compound & space group & case & theory & remark & result \\
\hline
monolayer GaSe on TiSe2 & - & - & ML-r2SCAN+rVV10 with HSE06 band edges & this method failed a lab check & n-type Schottky barrier height 2.05 eV \\
Mg$_{3}$Se$_{2}$S & Cc, monoclinic & Br-on-S substitution (BrS) & ML-HSE06 hybrid DFT & further charges may be stable & trap level E$_{t}$ − E$_{v}$ (+1/0) 3.77 eV \\
CaPt4P6 & P2/c & - & ML-r2SCAN meta-GGA & - & static dielectric constant ε$_{0}$ 23.2 \\
CdMg$_{2}$O$_{4}$ & Fd-3m, cubic & (1 0 0) surface & ML-r2SCAN meta-GGA & - & E$_{surf}$ 1.07 J/m² \\
LiTlP$_{2}$O$_{7}$ & P2$_{1}$, monoclinic & - & ML-r2SCAN meta-GGA & - & hole eff. mass 5.5 mₑ \\
Ir$_{2}$FeGa & P4/mmm, tetragonal & - & ML-r2SCAN meta-GGA & - & Drude plasma frequency 3.70 eV \\
AlN(0001)–Zr$_{2}$Pd interface & - & - & ML-r2SCAN meta-GGA & - & specific interfacial energy 1.57 J/m² \\
Ho2VAsO8 & I41/amd & - & ML-r2SCAN meta-GGA & - & electron effective mass 1.72 mₑ \\
Nb$_{13}$Ge$_{3}$C & I4/mcm, tetragonal & - & ML-r2SCAN meta-GGA & - & mean linear CTE at room temperature 6.8 10⁻⁶/K \\
AgBI$_{4}$ & I-4, tetragonal & B monovacancy (VB), in the growth limit that most favours this defect & ML-r2SCAN with HSE06 band edges & further charges may be stable & formation energy with the Fermi level at midgap 0.65 eV \\
MnFe$_{3}$N$_{4}$ & I-42m, tetragonal & - & ML-r2SCAN meta-GGA & - & bulk elastic modulus 164 GPa \\
Pr3WO6(BO3) & P63 & - & ML-r2SCAN meta-GGA & - & enthalpy of formation -3.25 eV/atom \\
silver thioarsenate & I-42m, tetragonal & (1 1 1) surface & ML-r2SCAN meta-GGA & - & E$_{surf}$ 0.27 J/m² \\
Na$_{2}$Cd$_{4}$AgBi$_{2}$Au$_{2}$O$_{12}$ & P-1, triclinic & (1 0 2) surface & an ML model of the study of adsorption in HSE06 (starting from r2SCAN's structures) & - & adsorption energy E$_{ads}$ of C at the HSE06 level 3.49 eV \\
Zr5Ir3Au7 & Imm2 & - & ML-r2SCAN meta-GGA & - & G-modulus 56 GPa \\
junction between In$_{0.9375}$Al$_{0.0625}$As$_{0.5}$P$_{0.5}$ and Cd$_{0.4375}$Hg$_{0.5625}$S on InP(001) & - & - & ML-HSE06+SOC & this method failed a lab check & valence band offset E$_{v}$(In$_{0.9375}$Al$_{0.0625}$As$_{0.5}$P$_{0.5}$) − E$_{v}$(Hg$_{0.5625}$Cd$_{0.4375}$S) 0.64 eV \\
Sm$_{3}$O$_{4}$I & P4/mmm, tetragonal & - & ML-r2SCAN meta-GGA & 4f levels left out & estimated E$_{g}$ 3.64 eV \\
amorphous (Ta$_{2}$O$_{5}$)$_{0.481}$(Al$_{2}$O$_{3}$)$_{0.343}$(TiO$_{2}$)$_{0.148}$(Y$_{2}$O$_{3}$)$_{0.028}$ & - & - & ML-HSE06 hybrid DFT & a learned potential made the glass & estimated band gap E$_{g}$ including band-tail states 4.60 eV \\
Au(001)/fluorite-type ThO$_{2}$(110) & - & - & ML-r2SCAN+rVV10 with HSE06 band edges & - & n-type Schottky barrier height 4.01 eV \\
Al(001)/orthorhombic perovskite-type CaTiO$_{3}$(001) & - & - & ML-r2SCAN+rVV10 with HSE06 band edges & - & n-type Schottky barrier height 0.00 eV \\
two-layer GeBi$_{2}$Te$_{4}$ & - & - & ML-r2SCAN+rVV10 & this method failed a lab check & separation energy per unit area 0.314 J/m² \\
La$_{3}$Ni$_{2}$B$_{2}$N$_{3}$ & I4/mmm, tetragonal & - & ML-r2SCAN meta-GGA & - & enthalpy of formation -1.17 eV/atom \\
CeCd$_{3}$ & Pm-3m, cubic & - & ML-r2SCAN meta-GGA & - & bulk elastic modulus 55 GPa \\
Zr$_{2}$Ti$_{3}$Al$_{5}$Au$_{15}$ & P2$_{1}$2$_{1}$2$_{1}$, orthorhombic & - & ML-r2SCAN meta-GGA & - & enthalpy of formation -0.50 eV/atom \\